Surrogate-model predictions

When the Sn_Si-V_C pair in 4H-SiC is calculated with estimated HSE06 (remark: shallow levels aren't counted), the transition level above valence band (0/-1) is 2.59 eV.

We ran ML-predicted HSE06 on Zn occupying one Ge site next to Bi substituting for Ge in germanium and found that its charge-conserving binding energy for Bi_Ge(+1) + Zn_Ge(-2) → Bi_Ge–Zn_Ge(-1) is 0.8 eV.

When Li on Al's site next to Si on Al's site in corundum (Al2O3) is calculated with surrogate HSE06, the defect-pair binding energy for Li_Al(-2) + Si_Al(-1) → Li_Al–Si_Al(-3) is -0.32 eV.

We ran ML-predicted HSE06 on a complex of Al on the Zr site and substitutional Ta on the Zr sublattice in monoclinic ZrO2 and found that its charge-conserving binding energy for Al_Zr(+1) + Ta_Zr(+1) → Al_Zr–Ta_Zr(+2) is 0 eV.

When the nearest-neighbour configuration of Re occupying one Ti site and substitutional Al on the Sr site in tetragonal SrTiO3 is calculated with estimated HSE06, the energy gain upon Al_Sr(+1) + Re_Ti(+1) → Al_Sr–Re_Ti(+2) is 0.1 eV.

When the Se-on-O substitution as a nearest neighbour of one Ti atom in place of a host Si atom in orthorhombic Si2N2O is calculated with ML-estimated HSE06, the association energy for Se_O(0) + Ti_Si(-2) → Se_O–Ti_Si(-2) is 0.97 eV.

We ran ML-HSE06 on a Nb atom occupying a Si site next to P substituting for Si in β-Si3N4 (remark: shallow levels aren't counted) and found that its transition level above valence band (+1/0) is 3.28 eV.

When one Zn atom in place of a host Zr atom and substitutional Ca on the Zr site on neighbouring sites in HfZrO4 (space group Pc) (an ordered alloy) is calculated with ML-estimated HSE06 (remark: shallow levels aren't counted), the transition level for +1/0 relative to the VBM is 0.52 eV.